{"compound": "Bi2P4O13", "space_group": "C2/c", "system": "N on O's site", "method": "ML-r2SCAN with HSE06 band edges", "remark": "further charges may be stable", "(0/+) charge transition level above the VBM [eV]": 0.72}